Surrogate-model predictions for possibly hypothetical materials.

According to ML-DFT (r2SCAN), SiO$_{2}$/HfO$_{2}$ (amorphous, oxide dipole layer with Sn/Ta = 75/25) (remark: a learned potential made the glass; this method failed a lab check; the HfO2 is largely crystalline) has a gate threshold voltage shift of -0.092 V. According to ML-DFT (r2SCAN), SiO$_{2}$/HfO$_{2}$ (amorphous, oxide dipole layer with Ra/Cs = 75/25) (remark: a learned potential made the glass; this method failed a lab check; the HfO2 is largely crystalline) has a gate threshold voltage shift of -1.472 V. At the ML-DFT (r2SCAN) level, SiO$_{2}$/HfO$_{2}$ (amorphous, oxide dipole layer with Nb/In = 50/50) (remark: a learned potential made the glass; this method failed a lab check; the HfO2 is largely crystalline) shows a gate threshold voltage shift of -0.137 V. According to ML-DFT (r2SCAN), SiO$_{2}$/HfO$_{2}$ (amorphous, oxide dipole layer with Ga/Zr = 75/25) (remark: a learned potential made the glass; this method failed a lab check; the HfO2 is largely crystalline) has a gate threshold voltage shift of 0.078 V. According to ML-DFT (r2SCAN), SiO$_{2}$/HfO$_{2}$ (amorphous, oxide dipole layer with Ca/Gd = 50/50) (remark: a learned potential made the glass; this method failed a lab check; the HfO2 is largely crystalline) has a gate threshold voltage shift of -0.694 V. At the ML-DFT (r2SCAN) level, SiO$_{2}$/HfO$_{2}$ (amorphous, oxide dipole layer with Lu/Te = 75/25) (remark: a learned potential made the glass; this method failed a lab check; the HfO2 is largely crystalline) shows a gate threshold voltage shift of -0.321 V. At the ML-DFT (r2SCAN) level, SiO$_{2}$/HfO$_{2}$ (amorphous, oxide dipole layer with Ti/Ac = 75/25) (remark: a learned potential made the glass; this method failed a lab check; the HfO2 is largely crystalline) shows a gate threshold voltage shift of -0.238 V. At the ML-DFT (r2SCAN) level, SiO$_{2}$/HfO$_{2}$ (amorphous, oxide dipole layer with Ce/Na = 75/25) (remark: a learned potential made the glass; this method failed a lab check; the HfO2 is largely crystalline) shows a gate threshold voltage shift of -0.714 V. According to ML-DFT (r2SCAN), SiO$_{2}$/HfO$_{2}$ (amorphous, oxide dipole layer with Ac/Ta = 75/25) (remark: a learned potential made the glass; this method failed a lab check; the HfO2 is largely crystalline) has a gate threshold voltage shift of -0.496 V. According to ML-DFT (r2SCAN), amorphous SiO2/HfO2 with an oxide layer of 75% Tb and 25% B (remark: a learned potential made the glass; this method failed a lab check; the HfO2 is largely crystalline) has a gate threshold voltage shift of -0.330 V. According to ML-DFT (r2SCAN), amorphous SiO2/HfO2 with an oxide layer of 75% Yb and 25% Ga (remark: a learned potential made the glass; this method failed a lab check; the HfO2 is largely crystalline) has a gate threshold voltage shift of -0.182 V. At the ML-DFT (r2SCAN) level, SiO$_{2}$/HfO$_{2}$ (amorphous, oxide dipole layer with Al/Bi = 50/50) (remark: a learned potential made the glass; this method failed a lab check; the HfO2 is largely crystalline) shows a gate threshold voltage shift of -0.355 V.